Output of a DFT surrogate for materials that may not exist

According to ML-r²SCAN+rVV10 with HSE06 band edges, the Ti₃AlC₂(0001)/Y₃TaO₇(010) interface (remark: this method failed a lab check) has an Ec − EF at the interface of 0.92 eV.
According to ML-r²SCAN with HSE06 band edges, β-Ga₂O₃(001) covered by HfSi (remark: this method failed a lab check) has an Ec − EF at the interface of -0.04 eV.
According to ML-r²SCAN+rVV10, Pd(001) bonded to Si-ended CoSi(111) (FeSi type) (remark: this method failed a lab check) has a W_sep of 4.02 J/m2.
At the ML-r²SCAN level, a Co1 In1(201̄) slab [C2/m] shows a work function of 4.28 eV.
According to ML-r²SCAN, Ge(111) covered by PdGa₅ has an interfacial energy γ of 0.42 J/m2.
According to ML-r²SCAN, a neutral B vacancy in Ta22Cr3B47 [C2/m] (B-rich) has a defect formation energy of -0.05 eV.
At the ML-r²SCAN level, Cu5 Er4 P7 [I4̄2m] shows a bulk elastic modulus of 106 GPa.
According to ML-r²SCAN with HSE06's shift, amorphous Hf45Sc44Si8C3 oxynitride with 50% N (remark: a learned potential made the glass; this method failed a lab check) has an estimated Eg (Tauc) of 3.37 eV.